All results below come from a machine-learned surrogate that estimates what the named method would give; none is a calculation or measurement. Some random noise has been added.

Based on ML-HSE06, the association energy (energy released on pairing, with all species neutral) for the nearest-neighbour configuration of the Bi_Ga substitutional defect and a single vanadium interstitial in GaN (P63mc) is estimated at 1.1 eV.
The value we adopt for the ML-r2SCAN work of separation after relaxation of CuAu(101) in contact with 4H-type SiC(10-10) across an interface containing H at 11.3 atoms per nm² (remark: not checked against measurements) is 0.0 J/m2.
For SiGe (F-43m) with Sr occupying one Si site sitting right next to a single Ag atom replacing Si, the neutral-state binding energy expected from ML-HSE06 is 0.97 eV.
Using ML-HSE06, we find that the defect-defect binding energy for a complex of the Zr_Sn substitutional defect and N occupying one O site at nearest-neighbour separation in SnO (remark: all defects neutral) is 1.05 eV.
ML-r2SCAN puts the bulk-to-interface transfer energy (dopant energy at the best interface site minus that in the semiconductor) for F at an interstitial site at the Si(001) face beneath a layer of Pt (remark: an idealized interface) at -1.1 eV.
System: a layer of Ag(111) on a substrate of SiO2(111) (α-cristobalite structure) with Cl at a coverage of 3/4 ML sandwiched between them (remark: not checked against measurements); functional: ML-r2SCAN; work of separation after relaxation: 0.11 J/m2.
In the ML-r2SCAN description of Ru at an interstitial site at the Cr3Ga/Si(111) interface (remark: an idealized interface), the interfacial segregation energy is -2.9 eV.
In the ML-HSE06 description of the nearest-neighbour pair of a single Fe interstitial and interstitial Mo in GaSb, the pairing energy (isolated neutral defects minus neutral pair, positive if bound) is 1.6 eV.
For a single Li interstitial at the plane of contact between Al (fcc) and Si(001) (remark: an idealized interface), the ML-r2SCAN interfacial segregation energy is about -0.93 eV.
For Ge containing Li at an interstitial site attached to a cluster of two Mg substituted next to a vacancy (remark: all defects neutral), the ML-HSE06 stepwise interstitial binding energy is 1.4 eV.
Going by ML-HSE06, the defect-pair binding energy (all species neutral, positive for attraction) for the centre in monolayer MoTe2 resulting from the capture of an added Ta atom on top of the layer by a vacancy left by a missing Te atom should be 1.0 eV.
Using ML-HSE06, we find that the neutral-pair binding energy (positive when the pair is more stable than its separate neutral parts) for the Ti vacancy and Hf at a site normally held by Ti on neighbouring sites in rutile TiO2 is -0.1 eV.
Modelling the Na_i defect held at the Be3V complex in germanium with ML-HSE06, one finds that the trapping energy (energy released when the neutral cluster binds one more neutral interstitial) is 2.4 eV.
Within ML-HSE06, the neutral-pair binding energy (positive when the pair is more stable than its separate neutral parts) for the nearest-neighbour configuration of Ti on the Si sublattice and W on the Si sublattice in 4H-SiC comes to 0.8 eV.
When interstitial B immediately neighbouring one Sn atom in place of a host Ge atom in quartz-type GeO2 is treated with ML-HSE06, the defect-pair binding energy (all species neutral, positive for attraction) is 1.7 eV.
ML-r2SCAN+rVV10 | an interface holding a sheet density of 1.0e15 Mg atoms per cm² between Ru(0001) and TiO2(110) (rutile structure) (remark: this method failed a lab check: a work of adhesion's change between two substrates) | interfacial work of separation | 2.9 J/m2
System: a pair of adjacent defects in wurtzite GaN comprising a single Mn interstitial and an interstitial vanadium atom; functional: ML-HSE06; pair binding energy (energy of the isolated neutral defects minus that of the neutral pair): 2.0 eV.
The ML-r2SCAN dopant segregation energy (positive if the dopant prefers the semiconductor interior to every interface site) for one H atom in an interstitial position at the plane of contact between NbAl3 (D022) and Si(001) (remark: an idealized interface) is -0.6 eV.
